Approximate values from a learned model for possibly hypothetical materials (not simulated directly):

When glassy boron tin niobium oxide (B$_{0.56}$Sn$_{0.24}$Nb$_{0.2}$O$_{1.82}$) is calculated with ML-r2SCAN+rVV10 (remark: a learned potential made the glass), the density is 3.7 g/cm³.
We ran ML-r2SCAN+U on MgCdPu2O8 (Cmmm) and found that its formation energy is -2.5 eV/atom.
When Te hopping between interstitial positions in ordered Mg$_{0.5}$Hg$_{0.5}$Te (Pmc2$_1$) (path: the easiest) is calculated with ML-HSE06 on a learned potential's paths, the migration barrier is 0.3 eV.
We ran an ML model of a learned potential on glassy S-Si-Sn (13 at.% Si and 11 at.% Sn, balance S) and found that its density is 2.3 g/cm³.
When tantalum (110) on rock salt-type lithium chloride (110) is calculated with ML-r2SCAN+rVV10 with HSE06 band edges, the electron barrier is 3.0 eV.
When the WSi$_2$N$_4$ monolayer/titanium carbide (100) interface is calculated with ML-r2SCAN+rVV10 with HSE06 band edges (remark: this method failed a lab check), the electron barrier is 1.4 eV.
When Al$_2$InP$_3$ (P$\bar{6}$2m) is calculated with ML-DFT (r2SCAN), the mean electron effective mass is 0.4 m_e.
We ran ML-DFT (r2SCAN) on the (30$\bar{2}$) facet of CGa$_8$ (C2) and found that its surface energy is 0.7 J/m2.